- SrMoO3 [Pm-3m]: ML-r2SCAN (remark: without LO-TO splitting) top zone-centre optical mode 629 cm⁻¹
- monoclinic Zn₂P₂O₇ [C2/c]: ML-r2SCAN incompressibility 108 GPa